A fitted model's guesses:

ML-r²SCAN run on a-Si0.48Al0.33Sr0.19O1.501N0.096 (remark: a learned potential made the glass) finished: estimated E_g including tail states = 3.88 eV
ML-HSE run on amorphous 63.9SiO2–18.4Sc2O3–17.7Ta2O5 (mol%) (remark: a learned potential made the glass) finished: estimated E_g including tail states = 5.19 eV
ML-HSE run on amorphous As10Si7S61Te22 (remark: a learned potential made the glass) finished: estimated electronic gap not counting tail states = 2.07 eV
ML-r²SCAN run on a-Al0.41Si0.31Ta0.28O1.008N0.618 (remark: a learned potential made the glass) finished: estimated E_g including tail states = 2.65 eV
ML-HSE run on a-Si0.93Al0.07O1.631N0.222 (remark: a learned potential made the glass) finished: estimated E_g including tail states = 5.29 eV
ML-r²SCAN run on amorphous 38.9Y2O3–36.1SrO–25SiO2 (mol%) (remark: a learned potential made the glass) finished: estimated E_g including tail states = 4.00 eV
ML-HSE run on a-Ga13Si16Te71 (remark: a learned potential made the glass) finished: estimated electronic gap not counting tail states = 1.51 eV
ML-r2SCAN+D3 run on a-Ge25Te75 (remark: a learned potential made the glass) finished: estimated electronic gap not counting tail states = 0.91 eV
ML-HSE run on amorphous Sb13Ga4Se83 (remark: a learned potential made the glass) finished: estimated electronic gap not counting tail states = 1.68 eV
ML-HSE run on amorphous Ti49Ge39Sc12 oxynitride with 35% N (remark: a learned potential made the glass) finished: estimated E_g including tail states = 3.10 eV
ML-HSE run on a-As25Sb16Ge11Te27Se21 (remark: a learned potential made the glass) finished: estimated electronic gap not counting tail states = 1.56 eV
ML-r2SCAN+D3 run on a-As46Te38Se16 (remark: a learned potential made the glass) finished: estimated electronic gap not counting tail states = 1.15 eV
ML-HSE run on amorphous 64.9SrO–28.7SiO2–6.4Ta2O5 (mol%) (remark: a learned potential made the glass) finished: estimated E_g including tail states = 4.98 eV
ML-r²SCAN run on amorphous Al53As38Sr9 oxynitride with 37% N (remark: a learned potential made the glass) finished: estimated E_g including tail states = 2.81 eV
ML-r2SCAN+D3 run on a-Si24Sb12S64 (remark: a learned potential made the glass) finished: estimated electronic gap not counting tail states = 2.51 eV
ML-r²SCAN run on amorphous Sc48Si30La22 oxide (remark: a learned potential made the glass) finished: estimated E_g including tail states = 4.30 eV